Machine-learning estimates, not calculations

Q: What does estimated HSE06 give for phosphorus on the oxygen site paired with tantalum replacing a zinc atom in wurtzite ZnO?
A: The pair binding energy (P_O(-1) + Ta_Zn(+3) → P_O–Ta_Zn(+2)) is 2 eV.

Task: estimate the estimated HSE06 result for Na on In's site next to Sn on In's site in bixbyite In2O3 (remark: shallow levels aren't counted).
Answer: transition level above valence band (+1/0) 0.5 eV

Q: What does estimated HSE06 give for substitutional Nb on the In sublattice diffusing with a In vacancy in charge state -2 in InP (zinc-blende)?
A: The rate-limiting migration barrier is 1.86 eV.

Task: estimate the ML-HSE06 result for a vacancy left by a missing Sn atom and the Cl interstitial side by side in rutile SnO2 (P42/mnm).
Answer: binding energy associated with v_Sn(-3) + Cl_i(+1) → v_Sn–Cl_i(-2) 3.64 eV

Task: estimate the ML-predicted HSE06 result for W interstitial in the +2 charge state in litharge-type SnO.
Answer: energy barrier for diffusion (excluding formation) 1.26 eV

Q: What does ML-HSE06 give for a single Y atom replacing Ga as a nearest neighbour of the F_As substitutional defect in zinc-blende GaAs?
A: The binding energy in the neutral charge state is 1.17 eV.

Task: estimate the ML-estimated r2SCAN result for the As_Mo–V_Mo complex in Mo (bcc).
Answer: migration energy 1.56 eV

Q: What does ML-estimated HSE06 give for the nearest-neighbour pair of As occupying one Ti site and substitutional Be on the Ti site in rutile TiO2 (remark: shallow levels aren't counted)?
A: The -1/-3 thermodynamic level (from VBM) is 2.84 eV.

Q: What does ML-HSE06 give for the Sc_Ge-Ta_Si pair in zinc-blende SiGe (F-43m) (an ordered alloy)?
A: The binding energy, neutral complex from neutral partners is 1.44 eV.

Q: What does ML-estimated HSE06 give for the nearest-neighbour configuration of a single O interstitial and substitutional S on the O site in hexagonal La2O3 (P-3m1) (remark: shallow levels aren't counted)?
A: The position of the 0/-2 level above the VBM is 2.7 eV.

Task: estimate the ML-estimated HSE06 result for interstitial Ta atoms, q = +3 in ZrSiO4 (I41/amd) (zircon-type).
Answer: migration energy 0.64 eV

Q: What does estimated HSE06 give for Cl_O + V_O complex, q = +1 in BeO (wurtzite)?
A: The activation energy for migration is 5.12 eV.

Q: What does ML-predicted HSE06 give for a hydrogen interstitial adjacent to a vanadium interstitial in zinc telluride (ZnTe)?
A: The binding energy (positive if they attract) (H_i(+1) + vanadium_i(+1) → H_i–vanadium_i(+2)) is 0.1 eV.

Task: estimate the estimated HSE06 result for the W-on-Ga substitution paired with Nb on the Ga sublattice at nearest-neighbour distance in zinc-blende GaSb (F-43m).
Answer: equilibrium binding energy at mid-gap 0.08 eV

Task: estimate the estimated HSE06 result for the nearest-neighbour configuration of one Te atom in place of a host O atom and C substituting for Hf in monoclinic HfO2.
Answer: neutral complex dissociation energy 3.01 eV

Q: What does ML-estimated r2SCAN give for Mg migration by the interstitial mechanism in Y2O3 (Ia-3) (bixbyite, charge 0)?
A: The migration barrier is 1.11 eV.

Task: estimate the ML-predicted HSE06 result for the 1NN complex of one Mg atom in place of a host Hf atom with one In atom in place of a host Hf atom in HfSiO4 (I41/amd) (remark: shallow levels aren't counted).
Answer: +1/0 level relative to the VBM 0.22 eV

Task: estimate the ML-HSE06 result for the 1NN complex of Sc occupying one Ti site with a single B atom replacing Sr in tetragonal SrTiO3.
Answer: binding energy (positive if they attract) (B_Sr(-1) + Sc_Ti(-1) → B_Sr–Sc_Ti(-2)) 0.06 eV

Q: What does estimated HSE06 give for diffusing Ga interstitials in the +3 charge state in WS2 (P63/mmc) (bulk 2H)?
A: The migration enthalpy is 1.07 eV.

Task: estimate the ML-predicted r2SCAN result for Ru(i)^+4 in Al2O3 (R-3c) (corundum).
Answer: diffusion barrier 4.59 eV

Task: estimate the ML-HSE06 result for a nearest-neighbor pair of a Ni atom at an interstitial site and a F interstitial in 4H-SiC.
Answer: energy released by the reaction F_i(+1) + Ni_i(0) → F_i–Ni_i(+1) 1.22 eV

Task: estimate the estimated HSE06 result for Re on Ga's site next to interstitial Ni in beta-Ga2O3 (C2/m) (remark: shallow levels aren't counted).
Answer: transition level below conduction band (+2/+1) 1.28 eV

Task: estimate the ML-HSE06 result for N at a site normally held by O as a nearest neighbour of Si occupying one O site in monoclinic ZrO2 (remark: shallow levels aren't counted).
Answer: location of ε(+1/-1) above the valence band edge 3.45 eV

Q: What does ML-estimated r2SCAN give for P migration by the interstitial mechanism in MgO (Fm-3m) (rock-salt, charge +5)?
A: The energy barrier for diffusion (excluding formation) is 3.2 eV.

Q: What does ML-predicted r2SCAN give for interstitial Cr diffusion in GeO2 (P42/mnm) (rutile, charge +1)?
A: The energy barrier for diffusion (excluding formation) is 0.52 eV.

Task: estimate the ML-r2SCAN result for Cd_N–V_N pair in rock-salt TiN.
Answer: diffusion barrier 3.36 eV

Task: estimate the ML-predicted HSE06 result for Si at an O site beside Cu replacing a Sc atom in bixbyite Sc2O3 (remark: shallow levels aren't counted).
Answer: transition level for 0/-1 relative to the VBM 3.82 eV

Task: estimate the ML-HSE06 result for B on Ga's site next to interstitial Co in wurtzite GaN (remark: shallow levels aren't counted).
Answer: +3/+2 charge-state transition energy above the VBM 0.55 eV

Task: estimate the surrogate HSE06 result for the Co interstitial immediately neighbouring an interstitial K atom in C (Fd-3m) (remark: shallow levels aren't counted).
Answer: ε(+1/0) measured down from the conduction band edge 1.72 eV

Task: estimate the ML-estimated HSE06 result for an extra F atom between lattice sites directly beside Co at an interstitial site in germanium.
Answer: binding energy (Fermi level at the conduction band's bottom) 0.52 eV

Q: What does estimated r2SCAN give for interstitial Co atoms [+1] in ZnS (zinc-blende)?
A: The migration enthalpy is 0.61 eV.

Q: What does surrogate HSE06 give for a nearest-neighbor pair of a Co atom at an interstitial site and a vacant Ca site in fluorite CaF2?
A: The binding energy (positive if they attract) (between neutral defects) is 10.54 eV.